Estimates from a network trained on simulations (not calculations)

Within ML-r²SCAN+rVV10, MgZn2Cl6 (Cm) is found to have a cohesive energy per atom of 3.10 eV atom⁻¹.